Surrogate-model predictions

surrogate DFT-r2SCAN predicts that V_N-mediated I_N diffusion in orthorhombic Si2N2O (q = +1) has a migration barrier of 4.6 eV. ML-estimated DFT-r2SCAN gives interstitial Pd (Pd_i) diffusion in bixbyite Y2O3 (q = +1) a migration barrier of 0.83 eV. ML-DFT-r2SCAN gives P migration by the vacancy mechanism in MgO in Fm-3m (rock-salt, on O's site, paired with a vacancy of O, charge +3) a migration barrier of 2.45 eV. ML-predicted DFT-HSE06 predicts that interstitial S (S_i) diffusion in cuprite Cu2O (q = -2) has a migration barrier of 0.4 eV. surrogate DFT-r2SCAN gives I migration by the vacancy mechanism in AlAs in F-43m (zinc-blende, on As's site, paired with a vacancy of As, charge +1) a migration barrier of 2.9 eV. ML-predicted DFT-r2SCAN gives Pt migration by the interstitial mechanism in Si3N4 in P63/m (β-phase, charge +2) a migration barrier of 0.61 eV. ML-DFT-r2SCAN predicts that Cr migration by the interstitial mechanism in WS2 in P63/mmc (bulk 2H, charge +3) has a migration barrier of 1.29 eV. surrogate DFT-r2SCAN predicts that V_N-mediated Co_N diffusion in WC-type TaN has a migration barrier of 4.66 eV. ML-estimated DFT-r2SCAN predicts that V_Si-mediated I_Si diffusion in 4H-SiC (q = -1) has a migration barrier of 4.36 eV. ML-estimated DFT-r2SCAN gives interstitial Zr (Zr_i) diffusion in rhombohedral LiTaO3 (q = +2) a migration barrier of 2.13 eV. estimated DFT-r2SCAN predicts that interstitial Ti (Ti_i) diffusion in ZnSe (q = +1) has a migration barrier of 1.27 eV. ML-predicted DFT-r2SCAN gives interstitial Pd (Pd_i) diffusion in bixbyite Sc2O3 (q = 0) a migration barrier of 0.93 eV.